To the reader: each result here is what a machine-learned model estimates the named functional would give, not a calculation or measurement. Some random noise has been added.

The short answer is that the ML-r²SCAN+rVV10 interfacial work of separation for the Pb(001)/TaSi₂(10-11) (C40 structure) boundary decorated with 12.6 atoms of B per square nanometre (remark: this method has passed no lab check, and failed one on pairs that react) is about 0.85 J m-2.
Within ML-HSE06, the incremental binding energy (separate cluster and interstitial minus the combined complex, all neutral) for the N interstitial held at a dopant-vacancy complex of composition SnV in Si comes to 3.5 eV.
Question: For TiAl(101) on HfO₂(210) (polar orthorhombic hafnia structure) with Si at a dose of 3.5e14 cm^-2 trapped beneath the film (remark: not checked against measurements), what is the relaxed work of adhesion in ML-r2SCAN? Answer: 1.0 J m-2.
For an extra Li atom between lattice sites where Pd₂As meets Si(001) (remark: an idealized interface), the ML-r2SCAN solute segregation energy (energy with the dopant at its preferred interface site less that with it in the semiconductor) is about -0.8 eV.
